an ML model of a dielectric-dependent hybrid with spin–orbit coupling gives the SrHfO₃/Pb₀.₅Sr₀.₅HfO₃ heterojunction, pseudomorphic on PbZr₀.₅Sn₀.₅O₃(001) (remark: this method failed a lab check) a valence band offset Ev(SrHfO₃) − Ev(Sr₀.₅Pb₀.₅HfO₃) of -1.2 eV. an ML model of a dielectric-dependent hybrid with spin–orbit coupling gives the β-Ga₀.₅Al₁.₅O₃/β-Al₀.₇₅In₀.₅Ga₀.₇₅O₃ heterojunction, pseudomorphic on β-In₀.₂₅Ga₁.₇₅O₃(010) (remark: this method failed a lab check) a valence band offset Ev(β-Al₁.₅Ga₀.₅O₃) − Ev(β-Al₀.₇₅In₀.₅Ga₀.₇₅O₃) of -0.1 eV.